Estimated by a model fitted to DFT

* tetragonal O2Zr in P42/nmc, diffusion of interstitial C, tetragonal, q = +2: ML-predicted r2SCAN meta-GGA migration barrier 1.27 eV
* rutile O2Sn in P42/mnm, pair made of a Sc dopant on a Sn site and an I dopant on an O site: ML-predicted HSE06 hybrid DFT (remark: shallow levels aren't counted) (+1/0) level relative to the valence band maximum 1.05 eV
* baddeleyite-type HfO2, pair made of a W dopant on a Hf site and a Ti dopant on a Hf site: ML-estimated HSE06 hybrid DFT binding energy Eb (> 0 is attractive) for (Ti_Hf-W_Hf)[+1] formed from Ti_Hf[0] + W_Hf[+1] 0.1 eV
* diamond cubic Si in Fd-3m, Au on Si's site next to Mo on Si's site: ML-HSE06 hybrid DFT (remark: shallow levels aren't counted) (+1/0) level relative to the valence band maximum 0.51 eV
* cubic MgO in Fm-3m, vacancy-assisted diffusion of substitutional Ba on Mg sites, rock-salt, q = -2: surrogate r2SCAN meta-GGA migration barrier 2.81 eV
* ZB AsGa, pair made of a La dopant on a Ga site and a Ca dopant on a Ga site: ML-estimated HSE06 hybrid DFT (remark: shallow levels aren't counted) (0/-1) level relative to the valence band maximum 0.11 eV
* beta-Ga2O3 in C2/m, Sr on Ga's site next to a vacancy of Ga: ML-estimated HSE06 hybrid DFT binding energy Eb (> 0 is attractive) for Fermi level at the host's own trapped hole's level 1.47 eV
* SrTiO3 in I4/mcm, N migration by the interstitial mechanism, tetragonal, charge -3: estimated r2SCAN meta-GGA migration barrier 1.6 eV
* θ-Al2O3 in C2/m, B on Al's site next to C on Al's site: ML-estimated HSE06 hybrid DFT binding energy Eb (> 0 is attractive) for (B_Al-C_Al)[-1] formed from B_Al[0] + C_Al[-1] 0.66 eV
* ZnTe in F-43m, interstitial Ni next to interstitial O: ML-predicted HSE06 hybrid DFT binding energy Eb (> 0 is attractive) for (Ni_i-O_i)[+2] formed from Ni_i[+2] + O_i[0] 0.26 eV
* zinc-blende Si0.5Ge0.5, pair made of a Na interstitial defect and a Zn dopant on a Si site, chemically ordered alloy: surrogate HSE06 hybrid DFT (remark: shallow levels aren't counted) (0/-1) level relative to the valence band maximum 0.06 eV
* cubic SeZn in F-43m, diffusion of interstitial Fe, zinc-blende, q = +1: ML-predicted r2SCAN meta-GGA migration barrier 0.37 eV
* trigonal La2O3 in P-3m1, vacancy-assisted diffusion of substitutional Cu on La sites, hexagonal, q = -4: ML-estimated r2SCAN meta-GGA migration barrier 1.63 eV
* 4H-SiC in P63mc, In on Si's site next to Sn on C's site: ML-predicted HSE06 hybrid DFT binding energy Eb (> 0 is attractive) for EF at the VBM 0.99 eV
* cubic CaF2 in Fm-3m, vacancy-assisted diffusion of substitutional S on F sites, fluorite-type, q = 0: ML-r2SCAN meta-GGA migration barrier 1.74 eV
* cubic AsB in F-43m, vacancy-assisted diffusion of substitutional Ti on B sites, zinc-blende, q = 0: ML-r2SCAN meta-GGA migration barrier 3.92 eV
* tetragonal O2Ti in I41/amd, diffusion of interstitial Mo, anatase, q = +4: ML-HSE06 hybrid DFT migration barrier 1.81 eV
* hexagonal NTa in P-6m2, vacancy-assisted diffusion of substitutional Sb on Ta sites, WC-type: ML-predicted r2SCAN meta-GGA migration barrier 3.49 eV
* wurtzite GaN in P63mc, pair made of a Ga interstitial and a Be interstitial defect: ML-estimated HSE06 hybrid DFT binding energy Eb (> 0 is attractive) for EF at the CBM 0.7 eV
* tetragonal HfO4Si in I41/amd, pair made of a P dopant on a Si site and a Ge dopant on a Si site: ML-HSE06 hybrid DFT binding energy Eb (> 0 is attractive) for (Ge_Si-P_Si)[-5] formed from Ge_Si[-2] + P_Si[-3] -1.12 eV
* wurtzite BeO, pair made of a Sc dopant on a Be site and an O antisite on the Be site: ML-HSE06 hybrid DFT binding energy Eb (> 0 is attractive) for (O_Be-Sc_Be)[-3] formed from O_Be[-2] + Sc_Be[-1] 3.94 eV
* cubic Ge in Fd-3m, diffusion of interstitial Au, diamond-cubic, q = +1: surrogate HSE06 hybrid DFT migration barrier 0.18 eV
* h-BN in P63/mmc, pair made of a Sc dopant on a B site and a B antisite on the N site: ML-predicted HSE06 hybrid DFT (remark: shallow levels aren't counted) (+2/+1) level relative to the valence band maximum 1.22 eV
* cubic diamond (C), pair made of a Mn interstitial defect and Sn at a substitutional site: ML-estimated HSE06 hybrid DFT (remark: shallow levels aren't counted) (+2/+1) level relative to the valence band maximum 1.76 eV
* orthorhombic NiSi in Pnma, vacancy-assisted diffusion of substitutional Ga on Si sites, orthorhombic: ML-r2SCAN meta-GGA migration barrier 1.62 eV
* cubic Al5O12Y3 in Ia-3d, vacancy-assisted diffusion of substitutional C on O sites, garnet, q = -2: ML-HSE06 hybrid DFT migration barrier 3.56 eV
* rhombohedral AlLaO3 in R-3c, pair made of a Mn interstitial defect and a C interstitial defect: ML-predicted HSE06 hybrid DFT binding energy Eb (> 0 is attractive) for (C_i-Mn_i)[-3] formed from C_i[-2] + Mn_i[-1] 0.61 eV
* cubic CdTe in F-43m, diffusion of interstitial Sb, zinc-blende, q = +3: ML-r2SCAN meta-GGA migration barrier 1 eV
* wurtzite AlN in P63mc, interstitial Cl next to interstitial H: estimated HSE06 hybrid DFT binding energy Eb (> 0 is attractive) for neutral pair from neutral constituents 2.55 eV
* rutile GeO2 in P42/mnm, Ga on Ge's site next to interstitial Cr: ML-predicted HSE06 hybrid DFT binding energy Eb (> 0 is attractive) for (Ga_Ge-Cr_i)[+1] formed from Ga_Ge[-1] + Cr_i[+2] 1.13 eV
* alpha-quartz O2Si in P3221, pair made of a N interstitial defect and a Ga dopant on a Si site: estimated HSE06 hybrid DFT binding energy Eb (> 0 is attractive) for EF at the CBM -1.19 eV
* cubic InP in F-43m, diffusion of interstitial Ar, zinc-blende, q = +2: ML-estimated r2SCAN meta-GGA migration barrier 1.37 eV